ML estimates:

When SiC(110) [F-43m] deposited on GaP(110) [F-43m] is calculated with ML-r2SCAN+rVV10 with HSE06 band edges, the valence offset (film less substrate) is -0.82 eV.

When Mn<sub>3</sub>Al<sub>3</sub>Ir<sub>3</sub>PdPt<sub>2</sub> (space group Pmm2) is calculated with ML-r2SCAN meta-GGA, the mean linear thermal expansion at 300 K is 8.9 ppm/K.